# Machine-learning estimates for real and hypothetical materials (not calculations)

With ML-r2SCAN+rVV10, we obtain for a-Al0.77Sc0.13Lu0.1O1.5 (remark: a learned potential made the glass) a formation energy per atom (E_form) of -3.36 eV/atom.